Learned estimates of DFT results for known or invented materials.

Task: estimate the ML-r²SCAN result for La2InTi3 (Fmmm).
Answer: interband ε2 (3 eV) 12

Q: What does ML-r²SCAN+rVV10 give for Y<sub>3</sub>Tl<sub>4</sub>In<sub>2</sub>Te<sub>12</sub> (I-42m, no. 121)?
A: The resistivity times mean free path along worst axis is 244 ×10⁻¹⁶ Ω m².

Task: estimate the ML-r²SCAN result for IrYb<sub>3</sub> (Cmmm, no. 65).
Answer: states at Fermi level 1.2 per eV per atom

Q: What does ML-r²SCAN give for Ba<sub>5</sub>Ga<sub>6</sub> (P4/mnc, no. 128)?
A: The elastic constant (C12) is 16 GPa.